These calculated values have been blurred a little, so none is exact

| compound | symmetry | system | theory | remark | result |
|---|---|---|---|---|---|
| HfZrO$_{4}$ | Pc, monoclinic | Ta–F complex (TaHf–FO), ordered alloy structure | approximate HSE06 | F_O–Ta_Hf(-6) may not be converged; some electrons of F_O–Ta_Hf(-6) may be the host's own; Ta_Hf(-5) may not be converged | binding energy (positive if they attract) (F_O(-1) + Ta_Hf(-5) → F_O–Ta_Hf(-6)) 0.28 eV |
| monoclinic HfO2 | P21/c | interstitial H next to interstitial N | approximate HSE06 | H_i–N_i(-2) can rearrange into a lower defect; the host may rearrange around H_i–N_i(-2); the host may rearrange around H_i–N_i(-4); H_i–N_i(-4) may not be converged; H_i–N_i can rearrange into a lower defect | transition level above valence band (-2/-4) 5.14 eV |